Nb2RuMg in I4/mmm | ML-DFT (r2SCAN) | Im ε_inter at ħω = 0.5 eV 60
LaPd5In2 in Immm | ML-DFT (r2SCAN) | Im ε_inter at ħω = 0.5 eV 59
TaZn2Pd in P4/mmm | ML-DFT (r2SCAN) | Im ε_inter at ħω = 0.5 eV 50
MoNiIn in Pnma | ML-DFT (r2SCAN) | Im ε_inter at ħω = 0.5 eV 49
W2RuN in P6_3/mmc | ML-DFT (r2SCAN) | Im ε_inter at ħω = 0.5 eV 44.5
Ca2FePt4Sn3 in P-31m | ML-DFT (r2SCAN) | Im ε_inter at ħω = 0.5 eV 71
La2Mg4RhIr in Amm2 | ML-DFT (r2SCAN) | Im ε_inter at ħω = 0.5 eV 64
MnPtAl in P6_3/mmc | ML-DFT (r2SCAN) | Im ε_inter at ħω = 0.5 eV 36.1
C2Ga7 in P-31m | ML-DFT (r2SCAN) | Im ε_inter at ħω = 0.5 eV 29.8
Be2InIrO6 in Fm-3m | ML-DFT (r2SCAN) | Im ε_inter at ħω = 0.5 eV 10.7
Zr8CuGe2 in Immm | ML-DFT (r2SCAN) | Im ε_inter at ħω = 0.5 eV 83
Sb2Tl in P-3m1 | ML-r²SCAN+rVV10 | Im ε_inter at ħω = 0.5 eV 29.7
Pt2BiS in P4/nmm | ML-DFT (r2SCAN) | Im ε_inter at ħω = 0.5 eV 39.9
CeCuAg7 in P2 | ML-DFT (r2SCAN) | Im ε_inter at ħω = 0.5 eV 104
Lu2Pd3AuSb4 in P-4m2 | ML-DFT (r2SCAN) | Im ε_inter at ħω = 0.5 eV 58
KTa4O6 in P4/mmm | ML-DFT (r2SCAN) | Im ε_inter at ħω = 0.5 eV 4.30